Estimated by a model fitted to DFT

{"formula": "wurtzite zinc oxide", "sg": "P63mc", "case": "(Al_Zn + Sr_Zn) complex", "xc": "surrogate HSE", "binding energy (Fermi level in the middle of the gap, > 0 is attractive) [eV]": 0.07}
{"formula": "monoclinic hafnium oxide", "case": "(F_O + K_i) complex", "xc": "estimated HSE", "binding energy (F_O⁺¹ + K_i⁻¹ -> (F_O-K_i)⁰, > 0 is attractive) [eV]": 0.75}
{"formula": "corundum alumina", "case": "S interstitial migration, neutral", "xc": "ML-estimated r²SCAN", "migration barrier [eV]": 1.52}
{"formula": "wurtzite gallium nitride", "sg": "P63mc", "case": "(Ge_Ga + Ta_Ga) complex", "xc": "surrogate HSE", "remark": "shallow levels aren't counted", "(+2/+3) level relative to the valence band maximum [eV]": 2.04}
{"formula": "diamond cubic silicon", "case": "(Be_Si + K_Si) complex", "xc": "surrogate HSE", "remark": "shallow levels aren't counted", "(0/+1) level relative to the valence band maximum [eV]": 0.32}
{"formula": "4H-silicon carbide", "case": "(Ag_C + Sc_Si) complex", "xc": "estimated HSE", "remark": "shallow levels aren't counted", "(+1/+2) level relative to the valence band maximum [eV]": 0.28}
{"formula": "monoclinic zirconia", "case": "(F_O + S_O) complex", "xc": "ML-predicted HSE", "binding energy (Fermi level at the conduction band minimum, > 0 is attractive) [eV]": 0.37}
{"formula": "alpha-quartz germanium dioxide", "sg": "P3121", "case": "(Ti_Ge + Zn_Ge) complex", "xc": "ML-HSE", "remark": "shallow levels aren't counted", "(0/+1) level relative to the valence band maximum [eV]": 0.75}
{"formula": "zincblende boron arsenide", "case": "Hf interstitial migration, +1 charge state", "xc": "ML-estimated r²SCAN", "migration barrier [eV]": 2.69}
{"formula": "zincblende gallium arsenide", "case": "Ga-on-As antisite next to vanadium in an interstitial position", "xc": "ML-estimated HSE", "remark": "shallow levels aren't counted", "(−1/0) level relative to the valence band maximum [eV]": 0.97}
{"formula": "anatase titanium dioxide", "case": "Mn interstitial migration, +2 charge state", "xc": "ML-predicted r²SCAN", "migration barrier [eV]": 0.83}
{"formula": "2H-MoS2", "sg": "P63/mmc", "case": "Cl on S's site next to Si on Mo's site", "xc": "estimated HSE", "binding energy (Cl_S⁺¹ + Si_Mo⁻¹ -> (Cl_S-Si_Mo)⁰, > 0 is attractive) [eV]": 0.9}
{"formula": "CuAu-I ordered GaInAs2", "sg": "P-4m2", "case": "(Cl_As + Mn_Ga) complex, alloy with ordered site occupancy", "xc": "estimated HSE", "binding energy (neutral defects, > 0 is attractive) [eV]": 1.47}
{"formula": "diamond (carbon)", "case": "(Cl_i + Li_i) complex", "xc": "estimated HSE", "binding energy (Cl_i⁰ + Li_i⁺¹ -> (Cl_i-Li_i)⁺¹, > 0 is attractive) [eV]": 1.56}
{"formula": "h-boron nitride", "case": "(K_B + H_i) complex", "xc": "ML-estimated HSE", "binding energy (neutral defects, > 0 is attractive) [eV]": 5.44}
{"formula": "cubic scandium oxide", "case": "(Te_O + Zr_Sc) complex", "xc": "ML-predicted HSE", "binding energy (Fermi level at the conduction band minimum, > 0 is attractive) [eV]": 0.69}
{"formula": "wurtzite aluminum nitride", "sg": "P63mc", "case": "(Ag_Al + Te_N) complex", "xc": "ML-predicted HSE", "binding energy (Fermi level in the middle of the gap, > 0 is attractive) [eV]": 1.83}
{"formula": "α-quartz silica", "case": "(Sn_Si + K_i) complex", "xc": "ML-estimated HSE", "remark": "shallow levels aren't counted", "(−1/+1) level relative to the valence band maximum [eV]": 4.98}
{"formula": "calcium fluoride", "sg": "Fm-3m", "case": "(Zn_Ca + Vac_F) complex", "xc": "ML-estimated HSE", "binding energy (Zn_Ca⁻² + Vac_F⁻¹ -> (Zn_Ca-Vac_F)⁻³, > 0 is attractive) [eV]": 0.02}
{"formula": "HZO", "sg": "Pc", "case": "(Be_Zr + Ta_Hf) complex, alloy with ordered site occupancy", "xc": "surrogate HSE", "remark": "shallow levels aren't counted", "(−3/−2) level relative to the valence band maximum [eV]": 5.27}
{"formula": "wurtzite BeO", "sg": "P63mc", "case": "Na on Be's site next to Na on Be's site", "xc": "ML-predicted HSE", "binding energy (Fermi level in the middle of the gap, > 0 is attractive) [eV]": -0.54}
{"formula": "SnO", "sg": "P4/nmm", "case": "Mg migration by the interstitial mechanism, tetragonal, charge +2", "xc": "ML-estimated r²SCAN", "migration barrier [eV]": 0.64}
{"formula": "garnet YAG", "case": "Sb interstitial migration, -1 charge state", "xc": "estimated r²SCAN", "migration barrier [eV]": 0.7}